compound  space group  theory  birefringence at long wavelengths
HgCdS2  P-4m2, No. 115  ML-r2SCAN shifted to the HSE06 gap  0.0145
Ca5Ta4HOsPb2O21  P21/c, No. 14  ML-r2SCAN shifted to the HSE06 gap  0.059
TlBiTe2  R-3m, No. 166  ML-r2SCAN shifted to the HSE06 gap + spin-orbit coupling  0.119
La2SF4  P42/mnm  ML-r2SCAN shifted to the HSE06 gap  0.036